| Formula | Symmetry | Method | Remark | Result |
|---|---|---|---|---|
| Al3Be | No. 221 | ML-DFT (r2SCAN) | - | ρ(300 K) 3.59 uOhm cm |
| Pd2CoMgSr | No. 111 | ML-DFT (r2SCAN) | - | predicted E_gap 0.00 eV |
| Sc3Se4As4 | Pmmm | ML-DFT (r2SCAN) | - | predicted E_gap 0.00 eV |
| glassy Si-Te-Se (28 at.% Te and 19 at.% Se, balance Si) | - | ML-r2SCAN with HSE06's shift | a learned potential made the glass; this method failed a lab check | predicted Tauc optical gap 1.37 eV |